This document contains no calculations or measurements, only machine-learned estimates of what each named method would give. Some random noise has been added.

Evaluating the defect-pair binding energy for a defect pair in germanium with a single Cr atom replacing Ge next to the Mn_i defect (remark: all defects neutral) with estimated HSE06 gives 2.5 eV.
The estimated r2SCAN+rVV10 functional places the interfacial work of separation (both surfaces relaxed, impurity retained by the one that binds it more strongly) for MnP-type PtSi(210) coated with Sn(100), with 1.08 ML of N at the boundary (remark: this method has passed no lab check, and failed one on pairs that react) at 1.66 J/m2.
[estimated HSE06] The total binding energy (energy released on assembling the neutral cluster from isolated neutral defects) for a cluster of two P substituted next to a vacancy in silicon is 3.5 eV.
Property: pair binding energy; system: the Ti adatom next to an extra Pt atom on the monolayer in monolayer MoTe2 (remark: all defects neutral); estimated HSE06 value: 2.76 eV.
The value we adopt for the estimated HSE06 neutral complex binding energy of substitutional Be on the Sn site directly beside the H-on-O substitution in SnO (P4/nmm) is about 1.1 eV.
According to estimated HSE06, the trap binding energy (last interstitial only, all species neutral, positive if trapped) for interstitial Ag attached to a vacancy whose nearest neighbours include three Se in germanium equals about 2.5 eV.
With estimated r2SCAN+rVV10, the work of adhesion (energy per area to part the interface into relaxed surfaces, leaving the impurity where the energy is lower) for a film of CuAu(101) on 4H-type SiC(10-10) with a sheet density of 3.2e14 Cl atoms per cm² at the interface (remark: this method failed its lab check) is 1.3 J/m2.
Note that the estimated HSE06 pair binding energy (neutral charge states, negative if unbound) for Se occupying one O site immediately neighbouring a single Zn interstitial in ZrSiO4 is 0.0 eV.
